Every entry in this file is a machine-learned estimate of what the listed functional would return, not a calculated or measured result. Some random noise has been added.

What does ML-estimated r2SCAN give for the interfacial dopant segregation energy of one N atom in place of a host Ge atom at the Ge(001) face beneath a layer of MnSi (remark: an idealized interface)? -2.2 eV.
In the case of an interface between LaSi2 and Ge(001) containing an interstitial W atom (remark: an idealized interface), the segregation energy (final minus initial energy as the dopant leaves the semiconductor interior for the best interface site) from ML-estimated r2SCAN is -2.9 eV.
The predicted bulk-to-interface segregation energy for B on a host lattice site at the SiGe(110) face beneath a layer of IrGa (remark: an idealized interface), using ML-estimated r2SCAN, is -0.1 eV.
[ML-estimated r2SCAN] The interfacial segregation energy for Ge at a site normally held by Si at the boundary between Si(111) and a film of TiAl2 (remark: an idealized interface) is about -0.2 eV.
Result for Sb substituting for Ge where MoSi2 (MoSi2 type) meets Ge(001) (remark: an idealized interface), ML-estimated r2SCAN level, segregation energy per dopant atom: -1.4 eV.
What does ML-estimated r2SCAN give for the interface segregation energy (lowest-energy interface site minus semiconductor bulk site) of one P atom in place of a host Si atom sitting between the MgGa2 film and the Si(111) surface (remark: an idealized interface)? -1.5 eV.
For reference, the ML-estimated r2SCAN bulk-to-interface transfer energy (dopant energy at the best interface site minus that in the semiconductor) for In substituting for Si in the interfacial region of Ni3Ge/Si(111) (remark: an idealized interface) is -0.9 eV.
Applied to the B_i defect sitting between the TaGe2 (CrSi2 type) film and the Si(001) surface (remark: an idealized interface), ML-estimated r2SCAN gives the segregation energy (dopant energy at the best interface site minus that inside the semiconductor) as -3.0 eV.
Entry for Pt at an interstitial site at an interface site in the La/Si(001) stack (remark: an idealized interface): ML-estimated r2SCAN interfacial segregation energy = -2.4 eV.
ML-estimated r2SCAN puts the segregation energy (minimum dopant energy over interface sites minus its energy within the semiconductor) for the Cu_i defect at the boundary between Si(001) and a film of Ni3Sn4 (relaxed from COD 2106093) (remark: an idealized interface) at about -1.8 eV.
